Crystal  Theory  Remark  Formation energy per atom (ΔE_f) [eV per atom]
amorphous Al89Mg11 oxynitride with 18% N  ML-r²SCAN  a learned potential made the glass  -2.70